Rough figures, taken from calculations and perturbed at random.

Based on approximate r2SCAN+rVV10 with HSE06 band edges, the hole barrier from the lower sheet into the upper for monolayer WSi$_{2}$N$_{4}$ stacked on monolayer GeSe (remark: this method failed a lab check: barrier for holes) is estimated at about 1.04 eV.
Result for magnesium sitting on aluminum or gallium sites where the Al$_{0.5}$Ga$_{0.5}$As layer meets the underlying GaAs(001) (1.56×10¹⁴ per cm²), approximate r2SCAN level, partition energy (inside Al0.5Ga0.5As less inside GaAs): about 0.1 eV.
If approximate HSE06 is used for a nearest-neighbor Li$_{\mathrm{Zn}}$–F$_{\mathrm{O}}$ pair in ZnO (remark: a level of Li_Zn(0) may be missing; Li_Zn probably holds its hole too weakly here), the resulting binding energy (positive if they attract) (between neutral defects) is about 2.7 eV.
When a nearest-neighbor Sc$_{\mathrm{Al}}$–Li$_{\mathrm{Al}}$ pair in AlN is treated with approximate HSE06, the binding energy (positive if they attract) (Li_Al(-1) + Sc_Al(0) → Li_Al–Sc_Al(-1)) is about -0.45 eV.
Based on approximate HSE06, the migration barrier (in all three dimensions) for Pt interstitial migration in SiGe (F$\bar{4}$3m, ordered zinc-blende, charge state 0) is estimated at 0.7 eV.
According to approximate HSE06, the transition level below conduction band (-1/-2) for a nearest-neighbor Sn$_{\mathrm{Si}}$–C$_{\mathrm{Si}}$ pair in alpha-quartz SiO$_{2}$ (P3$_{2}$21) (remark: the host may rearrange around C_Si–Sn_Si(-1); the host may rearrange around C_Si–Sn_Si(-2)) equals about 1.80 eV.
We report the approximate r2SCAN energy relative to the main interface site (in place of Ga, in the second atomic layer of Al0.25Ga0.75As) for germanium sitting on aluminum or gallium sites where the Al$_{0.25}$Ga$_{0.75}$As layer meets the underlying GaAs(001) (1.56×10¹⁴ per cm²) as about 0.00 eV.
As for a nearest-neighbor Mg$_{\mathrm{In}}$–Al$_{\mathrm{In}}$ pair in bixbyite In$_{2}$O$_{3}$, the transition level above valence band (0/-1) with approximate r2SCAN comes out at about 0.25 eV.
Approximate r2SCAN puts the metastable transition level above valence band (+1/0) for a nearest-neighbor Si$_{\mathrm{N}}$–C$_{\mathrm{N}}$ pair in β-Si$_{3}$N$_{4}$ at about 0.09 eV.
Applied to Te_Ge or Te_Si at the interface between Si and the Si$_{0.75}$Ge$_{0.25}$(001) substrate (1.66×10¹⁴ per cm²) (remark: the alloy is an ordered stand-in), approximate r2SCAN gives the segregation energy (from the interior of Si) as 0.00 eV.
With exchange and correlation described by approximate HSE06, the transition level above valence band (+1/-1) for interstitial H in θ-Al2O3 (C2/m) is 4.7 eV.
Question: For S interstitial migration in La$_{2}$O$_{3}$ (P$\bar{3}$m1, hexagonal, charge state +2), what is the migration barrier (within the (0 0 1) plane) in approximate r2SCAN? Answer: 2.33 eV.
As for a nearest-neighbor C$_{\mathrm{Ga}}$–B$_{\mathrm{Ga}}$ pair in GaN, the binding energy (positive if they attract) (Fermi level at the valence band's top) with approximate HSE06 comes out at 1.06 eV.
Within approximate HSE06, the segregation energy (from the interior of In0.5Ga0.5As) for tellurium sitting on arsenic or phosphorus sites where the In$_{0.5}$Ga$_{0.5}$As layer meets the underlying InP(001) (1.43×10¹⁴ per cm²) comes to about 0.08 eV.
For the electron barrier from the first layer into the second for the MgSe$_{0.125}$S$_{0.875}$/In$_{0.0625}$Al$_{0.625}$Ga$_{0.3125}$As$_{0.9375}$Sb$_{0.0625}$ heterojunction (substrate: Ge(110)) (remark: this method failed a lab check: barrier for electrons), the approximate HSE06 with spin–orbit coupling value is -0.21 eV.
Approximate r2SCAN transition level above valence band (0/-2) for a nearest-neighbor H$_{\mathrm{i}}$–Ca$_{\mathrm{La}}$ pair in rhombohedral LaAlO$_{3}$: 3.40 eV.
When the Si$_{0.5}$Ge$_{0.5}$/Si(111) heterostructure with an interfacial Ge or Si atom replaced by As (0.65×10¹⁴ per cm²) (remark: the alloy is an ordered stand-in) is treated with approximate r2SCAN, the segregation energy (from the interior of Si) is 0.02 eV.
Approximate PBE0 | a nearest-neighbor H$_{\mathrm{i}}$–Si$_{\mathrm{Al}}$ pair in theta-Al$_{2}$O$_{3}$ (remark: at or just beyond a band edge in HSE06) | transition level above valence band (0/-2) | 7.80 eV
